Machine-learning estimates, not calculations

| crystal | space group | case | theory | result |
|---|---|---|---|---|
| β-Si3N4 | - | complex of Y replacing a Si atom and an Y_Si substitution | estimated HSE06 | complex binding energy for total charge -2 -0.59 eV |
| Hf0.5Zr0.5O2 in hafnia's polar orthorhombic form, with Hf and Zr in alternate (001) planes | - | Si at a site normally held by Hf with Ag occupying one Hf site as its nearest neighbour | ML-predicted HSE06 | neutral-state association energy 1.2 eV |
| wurtzite AlN | P63mc | Zr on Al's site next to interstitial Fe | ML-predicted HSE06 | neutral complex dissociation energy 0.84 eV |
| o-HfO2 | Pca21 | K on Hf's site next to Ta on Hf's site | ML-estimated HSE06 | neutral-state association energy 4.13 eV |
| germanium | - | O_Ge-Cr_i pair | ML-predicted HSE06 | energy released by the reaction O_Ge(+1) + Cr_i(+1) → O_Ge–Cr_i(+2) 1.28 eV |
| zinc-blende ZnS | F-43m | extra C atom between lattice sites paired with the B_Zn substitutional defect at nearest-neighbour distance | ML-predicted HSE06 | binding energy (positive if they attract) (between neutral defects) 2.79 eV |
| 4H-SiC | P63mc | Te on Si's site next to interstitial O | ML-estimated HSE06 | Fermi-level-dependent binding energy at mid-gap 0.4 eV |
| wurtzite GaN | - | one Li atom in an interstitial position in the first coordination shell of Sn on the Ga sublattice | ML-predicted HSE06 | binding energy (positive if they attract) (Fermi level at the valence band's top) -0.45 eV |
| silicon | - | nearest-neighbor pair of interstitial Mn and N in place of one Si atom | ML-predicted HSE06 | binding energy (positive if they attract) (N_Si(-1) + Mn_i(+1) → N_Si–Mn_i(0)) 2.25 eV |
| rock-salt MgO | - | nearest-neighbour configuration of H at an interstitial site and the Cl interstitial | ML-estimated HSE06 | stabilization energy of the pair in Cl_i(+1) + H_i(+1) → Cl_i–H_i(+2) 0.09 eV |
| C | Fd-3m | interstitial F atom as a nearest neighbour of substitutional In on the C site | estimated HSE06 | binding energy (positive if they attract) (In_C(0) + F_i(-1) → In_C–F_i(-1)) 1.22 eV |
| zinc-blende InP | - | O on the P site next to an extra, interstitial Ni atom | surrogate HSE06 | complex binding energy, O_P(0) + Ni_i(0) → O_P–Ni_i(0) 0.44 eV |
| bixbyite Sc2O3 | - | zinc replacing a scandium atom beside an yttrium atom occupying a scandium site | surrogate HSE06 | defect-pair binding energy for Y_Sc(0) + Zn_Sc(0) → Y_Sc–Zn_Sc(0) 0.25 eV |
| 2H-WSe2 | - | Zn_W-Zr_W complex | estimated HSE06 | binding energy (attraction positive) for Zn_W(0) + Zr_W(0) → Zn_W–Zr_W(0) 0.65 eV |
| zinc-blende SiGe | - | Ag atom occupying a Ge site paired with a P_Ge substitution, an ordered alloy | estimated HSE06 | binding energy of the neutral pair 1.25 eV |
| low quartz (SiO2) | - | Si monovacancy adjacent to P at a site normally held by O | ML-estimated HSE06 | energy released by the reaction P_O(-1) + v_Si(-2) → P_O–v_Si(-3) 4.14 eV |
| rutile GeO2 | - | nearest-neighbour pair of Ag substituting for Ge and one F atom in an interstitial position | ML-HSE06 | energy gain upon Ag_Ge(-2) + F_i(-1) → Ag_Ge–F_i(-3) 0.13 eV |
| monoclinic Ga2O3 | - | Li_Ga-Na_Ga complex | ML-HSE06 | energy gain upon Li_Ga(0) + Na_Ga(0) → Li_Ga–Na_Ga(0) 2.17 eV |
| wurtzite BeO | - | single Sc atom replacing Be directly beside the Cd_Be substitutional defect | estimated HSE06 | neutral binding energy 0.62 eV |
| bulk 2H-MoS2 | - | Se on S's site next to Si on Mo's site | ML-predicted HSE06 | complex binding energy for total charge -1 0 eV |
| alpha-SnO | P4/nmm | first-neighbour pair formed by Y on the Sn sublattice and the Li_i defect | ML-predicted HSE06 | binding energy (positive if they attract) (Fermi level at the conduction band's bottom) -0.26 eV |
| bixbyite In2O3 | Ia-3 | Be_In-P_O complex | ML-HSE06 | neutral-state association energy 2.71 eV |
| rutile SnO2 | P42/mnm | first-neighbour pair formed by an interstitial Be atom and Ag on the Sn sublattice | surrogate HSE06 | binding energy with pair and constituents neutral 5.89 eV |
| zircon, ZrSiO4 | - | Sc_Si-W_Zr pair | ML-HSE06 | binding energy (positive if they attract) (Sc_Si(-1) + W_Zr(+2) → Sc_Si–W_Zr(+1)) 1.05 eV |
| theta-Al2O3 | - | La on Al's site next to S on O's site | estimated HSE06 | complex binding energy for total charge +4 1.22 eV |
| zinc-blende GaSb | F-43m | tellurium at an antimony site beside magnesium substituting for gallium | ML-HSE06 | binding energy (positive if they attract) (Fermi level at the valence band's top) 0.53 eV |
| h-BN | P63/mmc | interstitial Fe beside C substituting for B | surrogate HSE06 | energy released by the reaction C_B(+1) + Fe_i(0) → C_B–Fe_i(+1) 0.77 eV |
| cuprite Cu2O | - | Ba on Cu's site next to Cl on O's site | ML-predicted HSE06 | E_B (neutral) 1.6 eV |
| C-type Y2O3 | - | complex of the La_Y substitutional defect and In occupying one Y site at nearest-neighbour separation | surrogate HSE06 | binding energy (positive if they attract) (between neutral defects) 0.13 eV |
| wurtzite ZnO | - | Ge_Zn-Ti_Zn pair | ML-estimated HSE06 | pair binding energy at total charge +4 -1.66 eV |
| monoclinic ZrO2 | - | P_O-V_O pair | estimated HSE06 | binding energy with pair and constituents neutral 2.56 eV |
| zinc-blende GaAs | - | Ta atom occupying a Ga site paired with substitutional Zn on the Ga sublattice | estimated HSE06 | charge-conserving binding energy for Ta_Ga(0) + Zn_Ga(-1) → Ta_Ga–Zn_Ga(-1) 0.07 eV |